Within ML-r2SCAN, ZnBeO2 (Pna21) (at 300 K) is found to have a κph ∥ c of 24.8 W/(m K). monoclinic SnAg2SrO2S2 (#5) (at 300 K) was studied in ML-r²SCAN+rVV10, where its κph ∥ c equals 0.72 W/(m K). Within ML-r²SCAN+U, orthorhombic Cu6CrTaMg3O13 (#59) (at 300 K) is found to have a κph ∥ c of 9.0 W/(m K). Within ML-r²SCAN+U, MnS2 (P42/mnm) (at 300 K) is found to have a κph ∥ c of 15.4 W/(m K).